Output of a DFT surrogate for known or invented materials (not first-principles results):

Within ML-r2SCAN+rVV10 with HSE06 band edges, a Rh(111) coating on YAlO3(100) is found to have an electron Schottky barrier of 3.70 eV.
Within ML-HSE06 + SOC, Al0.875In0.125N/Ga0.125Al0.875N, pseudomorphic on Al0.1875Ga0.8125N(0001) (remark: this method failed a lab check) is found to have a conduction band offset of Al0.875Ga0.125N with respect to In0.125Al0.875N of 0.53 eV.
Within ML-r²SCAN, YMg2Sn2 (space group P4/mmm) is found to have an estimated E_gap of 0.00 eV.
BaAgBSe3 (space group Cmcm) was studied in ML-r2SCAN+rVV10, where its shear modulus G equals 13.0 GPa.
Within ML-r2SCAN+rVV10, P31S64Te5 glass (remark: a learned potential made the glass) is found to have an energy of formation from the elements of -0.10 eV/atom.
Within ML-r2SCAN+rVV10, Co59N33B8 glass (1.763 g/cc) (remark: a learned potential made the glass) is found to have an energy of formation from the elements of 0.29 eV/atom.
The (101) surface of SrHg5Cd12Se6Te12 (space group Cm) was studied in ML-r2SCAN+rVV10, where its E_surf equals 0.36 J m-2.
Within an ML model of the bands' velocities (r2SCAN, with PBEsol's spin-orbit correction), MgFe4 (space group I4/m) is found to have a plasma energy ħω_p (r2SCAN) of 5.23 eV.
The (0001) surface of Ti5CuSb3 (space group P63/mcm) was studied in ML-r²SCAN, where its E_vac − E_F equals 3.45 eV.
Within ML-r²SCAN, LiLaMo6Se6S2 (space group P1) is found to have a high-frequency dielectric constant ε_∞ (r2SCAN) of 12.9.
Al alloyed with B (T = 650 K) was studied in ML-r²SCAN, where its Gibbs free energy of grain boundary segregation equals -0.80 eV.
Within ML-RPBE, the (011) surface of TaCrMo2C4 (space group Pm) is found to have a ΔE_P (RPBE) of -1.31 eV.
Within ML-r²SCAN, Mg12Zr2Ga3B3O25 (space group Pbam) is found to have a CBM effective mass of 0.58 m_e.
Within ML-HSE, substitutional platinum on the sulfur site in Zn4P6N12S (space group I-43m) (remark: further charges may be stable) is found to have a (+1/0) defect level above the top of the valence band of 1.17 eV.
B2O3 (space group Pna21) was studied in ML-r²SCAN, where its formation energy from the elements equals -2.52 eV/atom.
Within ML-r2SCAN+rVV10, Li2Cu2ZrS4 (space group C2/m) is found to have an estimated E_gap of 0.16 eV.